Crystal & Symmetry & Theory & Result \\
\hline
GePo3S8 & Ia-3, No. 206 & ML-DFT-HSE06 & high-frequency dielectric constant 10 \\
RbCr(SO4)2 & P21, No. 4 & ML-HSE06, on the structure from r2SCAN+U & high-frequency dielectric constant 2.6 \\
KNaHfSiO5 & P21 & ML-DFT-r2SCAN & r2SCAN-calculated ε_inf 2.9 \\
FrAc2SbTe2 & P-3m1, No. 164 & ML-DFT-HSE06 & high-frequency dielectric constant 7.1 \\